CdO [P63mc], substitutional Li on the Cd site, optimal growth conditions for forming the defect | ML-r2SCAN with HSE06 band edges (remark: further charges may be stable) | energy of defect formation with the Fermi level at the gap centre 1.4 eV
tetragonal Mg2TiO4, substitutional Br on the O site, optimal growth conditions for forming the defect | ML-r2SCAN with HSE06 band edges (remark: further charges may be stable) | energy of defect formation with the Fermi level at the gap centre 0.2 eV
MgZn2BeTe4 [I-4], substitutional Al on the Zn site, optimal growth conditions for forming the defect | ML-r2SCAN+rVV10 with HSE06 band edges (remark: further charges may be stable) | energy of defect formation with the Fermi level at the gap centre 0.4 eV
GaTaO4 [P2/c], substitutional Ir on the Ga site, optimal growth conditions for forming the defect | ML-r2SCAN with HSE06 band edges (remark: further charges may be stable) | energy of defect formation with the Fermi level at the gap centre 0.7 eV
Ag4CdSi2S7 [Cc], substitutional Sr on the Ag site, optimal growth conditions for forming the defect | ML-r2SCAN with HSE06 band edges (remark: further charges may be stable) | energy of defect formation with the Fermi level at the gap centre 1.2 eV
ZnFe2S4 [I-4], substitutional Li on the Zn site, optimal growth conditions for forming the defect | ML-r2SCAN with HSE06 band edges (remark: further charges may be stable) | energy of defect formation with the Fermi level at the gap centre 0.4 eV
In3AlAs4 [P-43m], Mn on In's site, in the growth that favours it most | ML-r2SCAN+rVV10 with HSE06 band edges (remark: further charges may be stable) | energy of defect formation with the Fermi level at the gap centre 0.7 eV
Cu2ZnSiTeS3 [Cm], substitutional F on the Te site, optimal growth conditions for forming the defect | ML-r2SCAN with HSE06 band edges (remark: further charges may be stable) | energy of defect formation with the Fermi level at the gap centre 1.4 eV
CdTe [P6422], Se on Te's site, in the growth that favours it most | ML-r2SCAN+rVV10 with HSE06 band edges (remark: further charges may be stable) | energy of defect formation with the Fermi level at the gap centre 0.1 eV
Mg7Mn5O12 [P3m1], substitutional Ni on the Mg site, optimal growth conditions for forming the defect | ML-r2SCAN with HSE06 band edges (remark: further charges may be stable) | energy of defect formation with the Fermi level at the gap centre 0.4 eV
Ag2In2TeSe3 [C2], Sb on Te's site, in the growth that favours it most | ML-r2SCAN+rVV10 with HSE06 band edges (remark: further charges may be stable) | energy of defect formation with the Fermi level at the gap centre 1.0 eV
Rb2Ag4S3 [C2/m], substitutional Tm on the Ag site, optimal growth conditions for forming the defect | ML-r2SCAN with HSE06 band edges (remark: further charges may be stable) | energy of defect formation with the Fermi level at the gap centre 2.1 eV
Na5AgP2 [P63/mmc], interstitial H | an ML model of the study of a defect (r2SCAN, against HSE06's band edges) (remark: further charges may be stable) | E_form (mid-gap Fermi level, growth conditions favoring the defect) 0.9 eV
SrCaZn2As3 [C2/m], Ag at an interstitial site | an ML model of the study of a defect (r2SCAN, against HSE06's band edges) (remark: further charges may be stable) | E_form (mid-gap Fermi level, growth conditions favoring the defect) 1.3 eV
C4H12N14O2 [P21/c], O vacancy, optimal growth conditions for forming the defect | ML-r2SCAN with HSE06 band edges (remark: further charges may be stable) | energy of defect formation with the Fermi level at the gap centre 1.0 eV
sinoite (Si2ON2), substitutional As on the Si site, optimal growth conditions for forming the defect | ML-r2SCAN with HSE06 band edges (remark: further charges may be stable) | energy of defect formation with the Fermi level at the gap centre 4.0 eV
HfTiSiO5 [P2/c], Y on Hf's site, in the growth that favours it most | ML-r2SCAN with HSE06 band edges (remark: further charges may be stable) | energy of defect formation with the Fermi level at the gap centre 0.2 eV
BaPtO3 [C2/m], Ba vacancy, optimal growth conditions for forming the defect | ML-r2SCAN+rVV10 with HSE06 band edges (remark: further charges may be stable) | energy of defect formation with the Fermi level at the gap centre 1.0 eV
MgHgCd2S4 [I-42m], substitutional La on the Hg site, optimal growth conditions for forming the defect | ML-r2SCAN+rVV10 with HSE06 band edges (remark: further charges may be stable) | energy of defect formation with the Fermi level at the gap centre 1.0 eV
Zn2Be8PoTe9 [Pm], Mg at an interstitial site | an ML model of the study of a defect (r2SCAN+rVV10, against HSE06's band edges) (remark: further charges may be stable) | E_form (mid-gap Fermi level, growth conditions favoring the defect) 3.4 eV
La2WO6 [P212121], substitutional Ge on the W site, optimal growth conditions for forming the defect | ML-r2SCAN with HSE06 band edges (remark: further charges may be stable) | energy of defect formation with the Fermi level at the gap centre 1.2 eV
Mn2Sb4SiI8 [P3m1], Ge at an interstitial site | an ML model of the study of a defect (r2SCAN+rVV10, against HSE06's band edges) (remark: further charges may be stable) | E_form (mid-gap Fermi level, growth conditions favoring the defect) 1.6 eV
BiCuPdS3 [P212121], Bi vacancy, optimal growth conditions for forming the defect | ML-r2SCAN with HSE06 band edges (remark: further charges may be stable) | energy of defect formation with the Fermi level at the gap centre 1.9 eV
PrBO3 [Pnma], substitutional Cl on the O site, optimal growth conditions for forming the defect | ML-r2SCAN with HSE06 band edges (remark: further charges may be stable) | energy of defect formation with the Fermi level at the gap centre 2.2 eV
CaIn2P2 [P63/mmc], interstitial Sr, in the growth that favours it most | ML-r2SCAN with HSE06 band edges (remark: further charges may be stable) | energy of defect formation with the Fermi level at the gap centre 3.6 eV
Cs3IrO4 [Pnma], interstitial F | an ML model of the study of a defect (r2SCAN, against HSE06's band edges, with one trapped carrier's self-interaction removed) (remark: further charges may be stable) | E_form (mid-gap Fermi level, growth conditions favoring the defect) 0.6 eV
kesterite Cu2ZnSnS4, substitutional N on the S site, optimal growth conditions for forming the defect | ML-r2SCAN with HSE06 band edges (remark: further charges may be stable) | energy of defect formation with the Fermi level at the gap centre 2.7 eV
Zn4Sb6O19 [I23], O vacancy, optimal growth conditions for forming the defect | ML-r2SCAN with HSE06 band edges (remark: further charges may be stable) | energy of defect formation with the Fermi level at the gap centre -0.2 eV
Ca5Ga2As6 [Pbam], substitutional N on the As site, optimal growth conditions for forming the defect | ML-r2SCAN with HSE06 band edges (remark: further charges may be stable) | energy of defect formation with the Fermi level at the gap centre 2.0 eV
IrF3 [R-3c], substitutional S on the F site, optimal growth conditions for forming the defect | ML-r2SCAN with HSE06 band edges (remark: further charges may be stable) | energy of defect formation with the Fermi level at the gap centre 1.1 eV
Ca2NdNbO6 [P21/c], Ca on the Nb site, optimal growth conditions for forming the defect | ML-r2SCAN with HSE06 band edges (remark: further charges may be stable) | energy of defect formation with the Fermi level at the gap centre 1.4 eV
Ca2TeSe [R3m], Se on Te's site, in the growth that favours it most | ML-r2SCAN+rVV10 with HSE06 band edges (remark: further charges may be stable) | energy of defect formation with the Fermi level at the gap centre 0.1 eV